These calculated values have been blurred a little, so none is exact.

We consider monolayer MoSi2N4 on Ti(11-20), for which the approximate r2SCAN+rVV10 W$_{ad}$ (unrelaxed) is 0.87 J/m2.
With approximate r2SCAN, the W$_{sep}$ (unrelaxed) for a crystalline Ti gate electrode on amorphous HfSiO$_{4}$, interfacial oxygen 7 nm⁻² (remark: a learned potential made the glass) is 2.2 J/m2.
Based on approximate r2SCAN, the W$_{sep}$ (unrelaxed) for a crystalline Ti$_{3}$NbN$_{4}$ gate electrode on amorphous HfSiO$_{4}$, interfacial oxygen 4.5 nm⁻² (remark: a learned potential made the glass) is estimated at about 2.93 J/m2.
The table lists the approximate r2SCAN W$_{sep}$ (unrelaxed) for a crystalline MoTa gate electrode on amorphous HfSiO$_{4}$, interfacial oxygen 2 nm⁻² (remark: a learned potential made the glass) as about 1.30 J/m2.
The approximate r2SCAN functional places the W$_{sep}$ (unrelaxed) for a crystalline Ni$_{3}$Pt gate electrode on amorphous ZrO$_{2}$ (remark: a learned potential made the glass) at 1.85 J/m2.
Density functional theory with approximate r2SCAN puts the W$_{sep}$ (unrelaxed) for a Zn$_{3}$Mo gate electrode on amorphous Al$_{2}$O$_{3}$ (remark: a learned potential made the glass) at about 0.90 J/m2.
Approximate r2SCAN W$_{sep}$ (unrelaxed) for a crystalline MoNbN$_{2}$ gate electrode on amorphous ZrO$_{2}$, interfacial oxygen 2 nm⁻² (remark: a learned potential made the glass): 3.9 J/m2.
